Rough figures, taken from calculations and perturbed at random

approximate HSE06 hybrid DFT run on zinc-blende boron arsenide, V_As-V_B associate (remark: v_As–v_B(-2) can rearrange into a lower defect; v_As–v_B can rearrange into a lower defect) finished: (-2/-3) CTL below the CBM = -0.23 eV
approximate HSE06 hybrid DFT run on 4H-silicon carbide, Si_C-N_i associate (remark: Si_C–N_i can rearrange into a lower defect; N_i can rearrange into a lower defect) finished: Eb ((Si_C-N_i)⁺¹ formed from Si_C⁰ + N_i⁺¹, energy cost of separating the pair) = 1.99 eV
approximate HSE06 hybrid DFT run on C [Fd-3m], As on C's site next to Mg on C's site finished: (0/-1) CTL above the VBM = 3.21 eV
approximate HSE06 hybrid DFT run on diamond cubic Si [Fd-3m], Sb on Si's site next to interstitial Si finished: (+3/+2) CTL above the VBM = -0.42 eV
approximate HSE06 hybrid DFT run on MgO (magnesium oxide) [Fm-3m], Ti_Mg-V_O associate finished: Eb (neutral defects, energy cost of separating the pair) = 0.65 eV
approximate HSE06 hybrid DFT run on monoclinic zirconium dioxide [P2_1/c], Al_Zr-Ga_Zr associate finished: Eb (neutral defects, energy cost of separating the pair) = 1.52 eV
approximate HSE06 hybrid DFT run on o-hafnia [Pca2_1], Zr_Hf-Zr_Hf associate finished: Eb (neutral defects, energy cost of separating the pair) = 0.37 eV
approximate HSE06 hybrid DFT run on 2H-WSe2 [P63/mmc], N on Se's site next to P on Se's site (remark: N_Se–P_Se(-2) has its parts in two layers) finished: (-1/-2) CTL above the VBM = 0.72 eV